| Compound | Space group | Method | Formation energy [eV per atom] |
|---|---|---|---|
| Pd₄AgPt | Pnma, #62 | ML-r²SCAN | 0.0 |